# Neural-network predictions for materials that may not exist (not calculations)

We ran ML-r2SCAN+rVV10 on a (106)-oriented CaSiBi2 surface (I-42d, #122) and found that its γ_surf is 0.48 J/m2.